Estimates, from a fitted model

For each compound: ML-estimated formation enthalpy [eV/atom]; ML-estimated coefficient of linear thermal expansion [ppm/°C]
OsGa$_{2}$ intermetallic (Pnnm) | -0.24 10.6
titanium monochloride | -1.34 21.6
SrEuB$_{4}$S$_{7}$Se | -1.11 11.1
Sc$_{3}$Ga intermetallic | -0.49 12.2
Rb$_{3}$H$_{2}$I$_{5}$ | -1.10 41.8
titanium chromium nitride (Ti$_{0.8}$Cr$_{1.2}$N$_{0.86}$) | -0.99 8.8
niobium bismuth oxide (Nb$_{0.03}$Bi$_{3.97}$O$_{7}$) | -1.16 13.1
Mn3 Rb3 Sb4 Y1 | -0.57 21.7
bismuth iron garnet | -1.53 9.2
SbCu (Pm$\bar{3}$m) | -0.02 17.4
AgNi intermetallic | 0.15 15.3
EuI3 | -1.50 25.1
bismuth yttrium vanadium oxide (Bi$_{0.23}$Y$_{0.77}$VO$_{4}$) | -2.88 5.4
FeI3 | -0.30 28.2
lithium gold sulfide (LiAuS$_{2}$) | -0.57 20.6
Sr(HS)$_{2}$ | -1.10 17.0
zinc manganese gallium sulfide (Zn$_{0.3}$Mn$_{0.7}$Ga$_{2}$S$_{4}$) (I$\bar{4}$2m) | -0.97 8.1
As$_{3}$Si$_{2}$ | -0.13 11.0
CaO2 | -2.26 16.7
CrPd$_{15}$I$_{21}$S$_{6}$ | -0.34 20.6
OsGe3 | -0.10 9.7
mercury titanium sulfide (HgTi$_{2}$S$_{5}$) (C2/c) | -1.13 14.9
AsRh$_{2}$ | -0.47 9.8
Ge$_{12}$Co$_{19}$ (C2) | -0.21 14.1